{"formula": "C20H24Te2Sr2O8", "sg": "P-1", "xc": "ML-r2SCAN+rVV10", "elastic constant (C13) [GPa]": 12}
{"formula": "KP7", "sg": "Pbcm", "xc": "ML-r2SCAN+rVV10", "elastic constant (C13) [GPa]": 9}
{"formula": "Fe4NiEr", "sg": "Cmcm", "xc": "ML-DFT (r2SCAN)", "elastic constant (C13) [GPa]": 100}
{"formula": "STiRuSe4", "sg": "Cm", "xc": "ML-DFT (r2SCAN)", "elastic constant (C13) [GPa]": 23}
{"formula": "Mg5GeRh4", "sg": "Pmmn", "xc": "ML-DFT (r2SCAN)", "elastic constant (C13) [GPa]": 71}
{"formula": "VIrTe4", "sg": "Cm", "xc": "ML-r2SCAN+rVV10", "elastic constant (C13) [GPa]": 24}
{"formula": "MoTiRu2O6", "sg": "C2/m", "xc": "ML-r2SCAN+U", "elastic constant (C13) [GPa]": 171}
{"formula": "CoWSi", "sg": "Pnma", "xc": "ML-DFT (r2SCAN)", "elastic constant (C13) [GPa]": 174}
{"formula": "Co2In7V2TiSc", "sg": "C2/m", "xc": "ML-DFT (r2SCAN)", "elastic constant (C13) [GPa]": 50}
{"formula": "Ni3BaSbO8", "sg": "C2/m", "xc": "ML-r2SCAN+U", "elastic constant (C13) [GPa]": 56}
{"formula": "Ag3RhCu4", "sg": "R-3m", "xc": "ML-DFT (r2SCAN)", "elastic constant (C13) [GPa]": 91}
{"formula": "InBiTe3", "sg": "Pnma", "xc": "ML-r2SCAN+rVV10", "elastic constant (C13) [GPa]": 16}